Estimates, from a fitted model

# ML-estimated volume per atom [Å³ per atom]; ML-estimated ΔH_f [eV/atom]
UTe₂MoSe₉ 27.3 -0.46
Cu₉Mn₃Pa₂P₇ (No. 174) 14.54 -0.53
ThSeReS₇ 24.1 -0.9
UH₆N₆O₆ 11.05 -0.73
Dy₃Th₇B₂ 28.2 -0.22
BaThSi₃O₉ 14.36 -3.5
ordered K₁.₅Li₀.₅Np₂H₂S₂O₁₃ 13.67 -2.2
PdSnPu 22.3 -0.8